Estimates for ideal, clean interfaces

[ML-estimated r²SCAN+rVV10] In2Si2O7(110) [C2/m] with a TiRu(110) [Pm-3m] overlayer (remark: this method failed a lab check: work of separation): separation work = 2.7 J/m^2
[ML-estimated r²SCAN+rVV10] AlB2(0001) [P6/mmm] with a ScS(100) [Fm-3m] overlayer: separation work = 2.7 J/m^2
[ML-estimated r²SCAN+rVV10] I-42d CuAlS2(101) on P-3m1 MgCl2(0001): separation work = 0.2 J/m^2
[ML-estimated r²SCAN+rVV10] SrHg(100) [Pm-3m] with a Ta(111) [Im-3m] overlayer: separation work = 2.5 J/m^2
[ML-estimated r²SCAN+rVV10] I4/mmm VNi3(101) on Fm-3m Au(111): separation work = 3.6 J/m^2
[ML-estimated r²SCAN+rVV10] P63/m Si3N4(0001) on R-3m SmSI(0001): separation work = 0.6 J/m^2
[ML-estimated r²SCAN+rVV10] Ge(100) [Fd-3m] with a Ca(111) [Fm-3m] overlayer (remark: this method failed a lab check: work of separation): separation work = 2.6 J/m^2
[ML-estimated r²SCAN+rVV10] PtTe(0001) [R-3m] with an YH2(111) [Fm-3m] overlayer: separation work = 1.1 J/m^2
[ML-estimated r²SCAN+rVV10] P-3m1 ZrS2(0001) on Fm-3m Mg2Sn(110): separation work = 0.6 J/m^2
[ML-estimated r²SCAN+rVV10] Ag2F(01-11) [P-3m1] with a Hf(10-11) [P6_3/mmc] overlayer: separation work = 3.8 J/m^2
[ML-estimated r²SCAN+rVV10] F-43m CdS(111)A on P-3m1 Ge2As2Te5(0001): separation work = 0.3 J/m^2
[ML-estimated r²SCAN+rVV10] BaCu2O2(112) [I4_1/amd] with a Ti(0001) [P6_3/mmc] overlayer (remark: this method failed a lab check: work of separation): separation work = 4 J/m^2
[ML-estimated r²SCAN+rVV10] InP(111)B [F-43m] with a ZnSe(111)B [F-43m] overlayer: separation work = 0.9 J/m^2
[ML-estimated r²SCAN+rVV10] FePd(001) [P4/mmm] with a Lu(0001) [P6_3/mmc] overlayer: separation work = 4.1 J/m^2
[ML-estimated r²SCAN+rVV10] Fm-3m Ir(100) on Fd-3m Ge(100) (remark: this method failed a lab check: work of separation): separation work = 3.6 J/m^2
[ML-estimated r²SCAN+rVV10] Pnma Ru4Si3(001) on Fddd RuAl2(101) (remark: this method failed a lab check: work of separation): separation work = 3.7 J/m^2